| crystal | symmetry | system | method | remark | E_form (E_F at midgap) [eV] |
|---|---|---|---|---|---|
| trigonal Ti3InLiO8 | P3m1, No. 156 | Re at the Ti position (Re(Ti)), in the growth that favours it most | ML-r²SCAN with HSE06 band edges | further charges may be stable | -0.68 |